formula & symmetry & system & method & isotropic surface stress f (tensile positive) [N/m] \\
\hline
BaOS(1 1 2) surface & I4/mmm, tetragonal & - & ML-r2SCAN & 0.40 \\
Ba$_5$Tm$_5$O$_{12}$(1 1 1) surface & P$\bar{1}$, triclinic & - & ML-r2SCAN & 0.75 \\
ThSSi(10$\bar{1}$2) surface & P6$_3$/mmc, hexagonal & - & ML-r2SCAN & 1.23 \\
PbMn$_2$(BiO$_4$)$_2$(OH)$_2$(0 0 1) surface & C2/m, monoclinic & - & ML-r2SCAN+U & 0.37 \\
Sr2MgAg2 & C2/c & (001) surface & ML-r2SCAN & 0.40 \\
Cu2FeGeO4 & I-42m & (001) surface & ML-r2SCAN & -0.37 \\
CuIrO2 & P-1 & (20-1) surface & ML-r2SCAN+rVV10 & 1.28 \\
CuNiO$_3$(0 0 1) surface & C2/m, monoclinic & - & ML-r2SCAN & 0.38 \\
Ba7In13 & P-3m1 & (01-12) surface & ML-r2SCAN & 0.51 \\
BaBi2O6 & P63/mcm & (0001) surface & ML-r2SCAN & -0.80 \\
SrPdBi3 & Pmn21 & (110) surface & ML-r2SCAN & 0.52 \\
BaAuAl(1 0 1) surface & Pnma, orthorhombic & - & ML-r2SCAN & 0.75 \\
TiSi$_{18}$(1 1 0) surface & I2$_1$2$_1$2$_1$, orthorhombic & - & ML-r2SCAN & 0.66 \\
GdAlO$_3$(10$\bar{1}$0) surface & P6$_3$/mmc, hexagonal & - & ML-r2SCAN & 1.43 \\
MnTiF$_6$(01$\bar{1}$2) surface & R$\bar{3}$, rhombohedral & - & ML-r2SCAN+U & 0.19 \\
ScIrGe & Pnma & (100) surface & ML-r2SCAN & 0.22 \\